Predictions of a model fitted to DFT for real and hypothetical materials (not simulated directly):

We ran ML-r2SCAN meta-GGA on Ca₉La₃Pd₄Pt₈ intermetallic (No. 123) and found that its imaginary part of the interband dielectric function at 0.75 eV is 37.

We ran ML-r2SCAN meta-GGA on Y₂CoB₆ (yttrium cobalt boride) (No. 55) and found that its imaginary part of the interband dielectric function at 0.75 eV is 22.

When Hf₂OsRu₇Se₄Zr₁₄ (No. 166) is calculated with ML-r2SCAN meta-GGA, the imaginary part of the interband dielectric function at 0.75 eV is 42.

We ran ML-r2SCAN meta-GGA on Zn₂NbP₂ (zinc niobium phosphide) (No. 63) and found that its imaginary part of the interband dielectric function at 0.75 eV is 19.

We ran ML-r2SCAN meta-GGA on BaBiAs₂ (barium bismuth arsenide) (No. 225) and found that its imaginary part of the interband dielectric function at 0.75 eV is 20.

We ran ML-r2SCAN meta-GGA on Mn₈W intermetallic (No. 139) and found that its imaginary part of the interband dielectric function at 0.75 eV is 40.

When Co9Ga8Sb2 (C2/m) is calculated with ML-r2SCAN meta-GGA, the imaginary part of the interband dielectric function at 0.75 eV is 35.

We ran ML-r2SCAN meta-GGA on La6GeAs2Se3 (C2/m) and found that its imaginary part of the interband dielectric function at 0.75 eV is 1.2.

We ran ML-r2SCAN+U on NiRhO₄ (nickel rhodium oxide) (No. 10) and found that its imaginary part of the interband dielectric function at 0.75 eV is 31.

When Ni₆PtAl₅ intermetallic (No. 65) is calculated with ML-r2SCAN meta-GGA, the imaginary part of the interband dielectric function at 0.75 eV is 30.

We ran ML-r2SCAN meta-GGA on NiHfRuIr intermetallic (No. 216) and found that its imaginary part of the interband dielectric function at 0.75 eV is 69.

When ScAg intermetallic (No. 221) is calculated with ML-r2SCAN meta-GGA, the imaginary part of the interband dielectric function at 0.75 eV is 15.

When Hf2Ti2Nb3 (R-3m) is calculated with ML-r2SCAN meta-GGA, the imaginary part of the interband dielectric function at 0.75 eV is 77.

When Mg₂Rh₅GaSi₂ (magnesium rhodium gallium silicide) (No. 127) is calculated with ML-r2SCAN meta-GGA, the imaginary part of the interband dielectric function at 0.75 eV is 43.

When InIr₂La₃RhSb₂ (No. 38) is calculated with ML-r2SCAN meta-GGA, the imaginary part of the interband dielectric function at 0.75 eV is 25.

When ScCuAg intermetallic (No. 189) is calculated with ML-r2SCAN meta-GGA, the imaginary part of the interband dielectric function at 0.75 eV is 50.